Approximate values from a learned model for real and hypothetical materials.

[ML-DFT-r2SCAN] La3Rh2Zn [P4/mmm]: formation enthalpy = -0.58 eV atom⁻¹
[ML-r2SCAN+rVV10 with HSE06 band edges] R-3c Ga2O3(0001) on Pnma MgB4(100): hole barrier from Ga2O3 into MgB4 = -4.61 eV